1L-Bi2Se3 on a V(110) electrode
functional: ML-r2SCAN+rVV10 with HSE06 band edges
remark: this method failed a lab check
electron Schottky barrier: -0.40 eV

Al4Zn3Pt9 (R3)
functional: ML-DFT (r2SCAN)
intrinsic resistivity at 300 K: 24.2 μΩ cm

Ca8As2S5 (P21/c), Pd_Ca defect
functional: ML-hybrid DFT (HSE06)
remark: further charges may be stable
charge-state transition level (1+/0) referenced to the VBM: 0.17 eV

CdCu7Pt19Rh7 (Pnma), (001) facet
functional: ML-r2SCAN+rVV10
E_vac − E_F: 5.21 eV